Within ML-HSE, CaMgZr2N4(010) surface (space group Pmmn, orthorhombic) (from the bulk band edges) is found to have an IP of 4.1 eV.
Within ML-r²SCAN, the (100) surface of MgF2 (space group Pbcn) (from the bulk band edges) is found to have an IP of 10.2 eV.
Sr8Hf2TiGe5O24(100) surface (space group I41/amd, tetragonal) (from the bulk band edges) was studied in ML-r²SCAN, where its IP equals 6.4 eV.
Within ML-r2SCAN+U, the (010) surface of FeP3O9 (space group Cc) (from the bulk band edges) is found to have an IP of 9.7 eV.
Within ML-r²SCAN, NaSrInF6(11-24) surface (space group P-31c, trigonal) (from the bulk band edges) is found to have an IP of 9.3 eV.
Within ML-r2SCAN+rVV10, the (102) surface of Zn3BeO4 (space group I-42m) (from the bulk band edges) is found to have an IP of 6.4 eV.
Within ML-r²SCAN, Ba2Lu2O5(20-1) surface (space group C2/m, monoclinic) (from the bulk band edges) is found to have an IP of 4.1 eV.
HfVO4(110) surface (space group C2/m, monoclinic) (from the bulk band edges) was studied in ML-r2SCAN+U, where its IP equals 5.8 eV.
Within ML-HSE, the (311) surface of RuGaAl (space group Fdd2) (from the bulk band edges) is found to have an IP of 4.4 eV.
BaNa3HfSb3F24(111) surface (space group Cmm2, orthorhombic) (from the bulk band edges) was studied in ML-r²SCAN, where its IP equals 10.1 eV.
Within ML-r²SCAN, the (100) surface of Li3S3N2ClO3 (space group C2/c) (from the bulk band edges) is found to have an IP of 6.1 eV.
Within ML-HSE, CaAl2HfO6(101) surface (space group Pnnm, orthorhombic) (from the bulk band edges) is found to have an IP of 7.5 eV.
The (011) surface of K3Fe2GaO6 (space group P21) (from the bulk band edges) was studied in ML-r²SCAN, where its IP equals 4.4 eV.
Within ML-HSE, the (001) surface of CaAlNbO5 (space group C2/c) (from the bulk band edges) is found to have an IP of 7.9 eV.
The (01-12) surface of RbGeF3 (space group R3m) (from the bulk band edges) was studied in ML-HSE, where its IP equals 5.9 eV.
Na2SeO3(010) surface (space group P21/c, monoclinic) (from the bulk band edges) was studied in ML-r²SCAN, where its IP equals 5.8 eV.
BaMg2N2(103) surface (space group I4/mmm, tetragonal) (from the bulk band edges) was studied in ML-r2SCAN+rVV10, where its IP equals 2.9 eV.
Within ML-r2SCAN+rVV10, NaErCl4(010) surface (space group P2/c, monoclinic) (from the bulk band edges) (remark: 4f levels left out) is found to have an IP of 7.9 eV.
Mg3Be5V6Ge9Pt10(101) surface (space group P1, triclinic) (from the bulk band edges) was studied in ML-HSE, where its IP equals 4.7 eV.
Within ML-r²SCAN, CaTi2Zn3Te2O6(100) surface (space group P21/m, monoclinic) (from the bulk band edges) is found to have an IP of 4.9 eV.
Within ML-HSE, the (100) surface of Nb3S5Cl7 (space group P21/m) (from the bulk band edges) is found to have an IP of 6.3 eV.
The (310) surface of HgCd2S3 (space group Cmc21) (from the bulk band edges) was studied in ML-HSE, where its IP equals 6.5 eV.
Within ML-HSE, the (010) surface of PO2 (space group Pmn21) (from the bulk band edges) is found to have an IP of 9.1 eV.
Bi3ScO6(130) surface (space group Cmc21, orthorhombic) (from the bulk band edges) was studied in ML-r²SCAN, where its IP equals 5.3 eV.